Calculated results with some random noise added

approximate HSE06 gives N on O's site next to a vacancy of O in rutile GeO2 a binding energy associated with N_O(0) + v_O(+2) → N_O–v_O(+2) of 0.27 eV. approximate r2SCAN predicts that B interstitial [+3] in GaN (wurtzite) has an activation energy for migration (within the (0 0 1) plane) of 1.03 eV.